crystal & space group & case & method & valence band maximum below the vacuum level [eV] \\
\hline
rhombohedral La$_2$RaSnO$_6$(21-31) surface & R-3 & from the bulk band edges & ML-HSE06 & 5.65 \\
monoclinic K$_2$Rb$_6$F$_{41}$(12-1) surface & P2$_1$/c & from the bulk band edges & ML-r²SCAN & 8.17 \\
rhombohedral MgGa$_2$Sb$_2$O$_7$(0001) surface & R32 & from the bulk band edges & ML-r²SCAN & 5.73 \\
Tl2Sr3Br8 & C2/m & (001) surface, from the bulk band edges & ML-r2SCAN+rVV10 & 6.70 \\
tetragonal Ba$_3$In$_2$O$_5$H$_2$(105) surface & I4/mmm & from the bulk band edges & ML-HSE06 & 4.07 \\
PbSiC2 & R3m & (0001) surface, from the bulk band edges & ML-HSE06 & 4.44 \\
orthorhombic Bi$_2$OSe$_2$(100) surface & Cmc2$_1$ & from the bulk band edges & ML-r²SCAN & 5.12 \\
orthorhombic SrNiO$_2$(010) surface & Cmcm & from the bulk band edges & ML-HSE06 & 3.24 \\
orthorhombic ordered In$_{0.25}$Al$_{0.75}$N(210) surface & Pmn2$_1$ & from the bulk band edges & ML-r²SCAN & 5.98 \\
orthorhombic SrSi$_6$ON$_8$(110) surface & Imm2 & from the bulk band edges & ML-r²SCAN & 5.56 \\
La2Si3O9 & P63/m & (10-10) surface, from the bulk band edges & ML-HSE06 & 7.73 \\
hexagonal CsNiF$_3$(10-10) surface & P6$_3$/mmc & from the bulk band edges & ML-HSE06 & 6.75 \\